- monolayer SnS2 on In(001): ML-r2SCAN+rVV10 unrelaxed work of separation W_sep 0.86 J/m2
- a-LaAlZrOx (La:Al:Zr = 79:15:6): ML-r2SCAN+rVV10 (remark: a learned potential made the glass) density (d) 5.87 g/cm^3